Surrogate-model predictions

Within ML-estimated r2SCAN+rVV10, Zr(0001) deposited on Zr-terminated CaZrO3(010) (remark: this method failed a lab check: a work of adhesion's change between two substrates) is found to have a W_sep of 2.1 J/m2. Within ML-estimated r2SCAN+rVV10, Pm-3m ThRh3(110) on I41/amd YSi2(001) is found to have a W_sep of 4.8 J/m2. W(110) deposited on HfN(001) was studied in ML-estimated r2SCAN+rVV10 (remark: this method has passed no lab check, and failed one on pairs that react), where its W_sep equals 3.8 J/m2. the hexagonal Hf(10-10)/cubic YSb(100) interface was studied in ML-estimated r2SCAN+rVV10, where its W_sep equals 2.1 J/m2.